These calculated values have been blurred a little, so none is exact

Q: What does approximate r2SCAN give for Ga migration by the vacancy mechanism in TaC [Fm-3m] (rock-salt, on Ta's site, paired with a vacancy of Ta) (remark: The lowest form has the vacancy as far from the guest as the definition allows, so they may repel, and be kept together only by the definition)?
A: The migration energy (in all three dimensions) is 5.07 eV.

Q: What does approximate r2SCAN give for the -1 state of H atom at an interstitial site in HfO2 [P21/c] (monoclinic) (remark: The r2SCAN search in the smaller supercell gave a path whose top lies 0.5 eV above this path's highest saddle in that same cell)?
A: The migration barrier (within the (1 0 0) plane) is 1.54 eV.

Q: What does approximate HSE06 give for Ta on interstitial sites with charge +5 in HfZrO4 [Pc] (ordered ferroelectric) (remark: The r2SCAN search in the smaller supercell gave a path whose top lies 0.3 eV above this path's highest saddle in that same cell; r2SCAN's barrier changed by -0.65 eV from the smaller supercell to the larger, so it may not be converged in the cell's size)?
A: The rate-limiting migration barrier (along [1 0 -1]) is 2.45 eV.

Task: estimate the approximate HSE06 result for F on O moving with a neighbouring V_O in the +1 charge state in ZrO2 (tetragonal) (remark: At the highest saddle the closed shell isn't the lowest electronic state).
Answer: migration barrier (within the (0 0 1) plane) 2.14 eV

Task: estimate the approximate HSE06 result for Ti interstitial carrying total charge +1 in AlAs [F-43m] (zinc-blende, unpaired electrons: 3).
Answer: diffusion barrier (in all three dimensions) 1.97 eV

Q: What does approximate HSE06 give for interstitial La, q = +3 in rhombohedral LiTaO3?
A: The migration energy (within the (0 0 1) plane) is 4.85 eV.

Q: What does approximate r2SCAN give for Mn_i in the +2 charge state in GaSb [F-43m] (zinc-blende, unpaired electrons: 5)?
A: The migration barrier (in all three dimensions) is 0.66 eV.

Q: What does approximate r2SCAN give for the Ga_Mo–V_Mo complex in Mo (bcc)?
A: The migration enthalpy (in all three dimensions) is 2.25 eV.

Task: estimate the approximate r2SCAN result for the interstitial C atom with charge +2 in InP [F-43m] (zinc-blende).
Answer: migration enthalpy (in all three dimensions) 0.89 eV

Task: estimate the approximate r2SCAN result for the +1 state of the N_O-V_O pair in GeO2 (α-quartz) (remark: r2SCAN's barrier changed by -0.34 eV from the smaller supercell to the larger, so it may not be converged in the cell's size; In r2SCAN a form with the empty site further from the guest, or the host further rearranged, lies up to 1.4 eV below the lowest compact form; The r2SCAN search in 243 sites also met a path whose top is at only about 2.0 eV).
Answer: long-range migration barrier (in all three dimensions) 3 eV

Task: estimate the approximate r2SCAN result for Au on interstitial sites with charge -1 in SiO2 (α-quartz).
Answer: kinetic barrier to long-range diffusion (along [0 0 1]) 0.83 eV